Estimates for ideal, clean interfaces

Compound  Theory  Remark  Ideal work of separation [J m-2]
Pm-3m Mg3NF3(100) on I-42m Cu2HgSiTe4(001)  surrogate r²SCAN+rVV10  -  0.79
ZrRh3(100) [Pm-3m]/NbIr(100) [P4/mmm] interface  surrogate r²SCAN+rVV10  -  4.82
CuZn(110) on SnO2(101) (rutile structure)  surrogate r²SCAN+rVV10  this method failed a lab check: a work of adhesion's change between two substrates  1.78
LuRh2(110) [Fd-3m]/CaF2(110) [Fm-3m] interface  surrogate r²SCAN+rVV10  this method failed a lab check: work of separation  1.08
Ba3SnO(100) [Pm-3m]/BaF2(111) [Fm-3m] interface  surrogate r²SCAN+rVV10  this method failed a lab check: work of separation  0.64
Ir3Ge7(100) [Im-3m]/InTe(100) [Fm-3m] interface  surrogate r²SCAN+rVV10  -  1.13
Ni(100) [Fm-3m]/Ca2ZnN2(001) [I4/mmm] interface  surrogate r²SCAN+rVV10  this method failed a lab check: work of separation  1.12
I-4 ZnIn2Te4(001) on Fm-3m PbSe(100)  surrogate r²SCAN+rVV10  -  0.64
WB(001) [I41/amd]/Li2S(110) [Fm-3m] interface  surrogate r²SCAN+rVV10  this method failed a lab check: work of separation  0.91
Pd(110) [Fm-3m]/Ba3SnO(100) [Pm-3m] interface  surrogate r²SCAN+rVV10  -  3.12
YPO4(100) [I41/amd]/ZrO2(111) [Fm-3m] interface  surrogate r²SCAN+rVV10  -  1.5
Co2Al9(001) [P21/c]/TmOI(001) [P4/nmm] interface  surrogate r²SCAN+rVV10  this method failed a lab check: work of separation  0.46
I4/mcm Mo5Ge3(110) on P63/mmc Ti3Al(10-10)  surrogate r²SCAN+rVV10  -  4.09
ZrC(100) [Fm-3m]/Hf2Si(211) [I4/mcm] interface  surrogate r²SCAN+rVV10  -  2.73
Nb2Se3(10-1) [P21/m]/Pd7Se4(100) [P21212] interface  surrogate r²SCAN+rVV10  -  1.15
TaSe3(10-1) [P21/m]/LiI(110) [Fm-3m] interface  surrogate r²SCAN+rVV10  this method failed a lab check: work of separation  0.2
I41/amd ThCl4(101) on Fd-3m Ge(111)  surrogate r²SCAN+rVV10  -  0.4
CoGa3(111) [P42/mnm]/AlSb(111)A [F-43m] interface  surrogate r²SCAN+rVV10  this method failed a lab check: work of separation  1.5
ThGe(100) [Fm-3m]/C(111) [Fd-3m] interface  surrogate r²SCAN+rVV10  this method failed a lab check: work of separation  3.88
Fd-3m SrPd2(100) on Fm-3m Co2FeAl(100)  surrogate r²SCAN+rVV10  -  3.07
ZrIr3(100) [Pm-3m]/GaP(110) [F-43m] interface  surrogate r²SCAN+rVV10  this method failed a lab check: work of separation  4.04
SrTl(110) [Pm-3m]/AgAlSe2(101) [I-42d] interface  surrogate r²SCAN+rVV10  this method failed a lab check: work of separation  1.13
ThS2(100) [Pnma]/InAs(100) [F-43m] interface  surrogate r²SCAN+rVV10  -  1.39
I4/mcm Cr5B3(001) on Fm-3m LaMg3(100)  surrogate r²SCAN+rVV10  -  3.12